Surrogate-model predictions

{"formula": "cubic CdS(100)/BaWO4(001)", "xc": "ML-estimated r2SCAN+rVV10", "separation work [J/m2]": 0.71}